Approximate values from a learned model for possibly hypothetical materials (not first-principles results).

ML-r2SCAN+rVV10 run on Ni(001) on Mo2N(101) (anti-anatase structure) (remark: this method failed a lab check) finished: work of separation = 4.00 J/m²
ML-r2SCAN with HSE06's shift run on amorphous Ge-Te-Se (40 at.% Te and 6 at.% Se, balance Ge) (remark: a learned potential made the glass; this method failed a lab check) finished: estimated Tauc gap = 0.35 eV